cubic Ba2MgMoO6 (F-43m), point defect Mg_Ba, defect formation energy minimized over growth conditions by ML-r2SCAN with HSE06 band edges (remark: further charges may be stable) → formation energy with Fermi level in mid gap 2.26 eV
YMgO3 (P63/mmc) by ML-r2SCAN+U → predicted band gap 1.01 eV
trigonal Si3N4 (P-3m1), point defect N_Si by ML-r2SCAN with HSE06 band edges (remark: further charges may be stable) → transition level above valence band (0/-1) 2.37 eV
trigonal La3Al2V8Ga (P3m1), (11-21) surface by ML-BEEF-vdW, on RPBE's structures → adsorption energy of COOH by BEEF-vdW -2.40 eV